compound & space group & method & intrinsic resistivity at 300 K [uOhm cm] \\
\hline
Cu1 Po1 Zr1 & #62 & ML-r2SCAN meta-GGA & 73 \\
C8 Ho1 La1 Sc1 Sr1 & #38 & ML-DFT (PBEsol) & 20.4 \\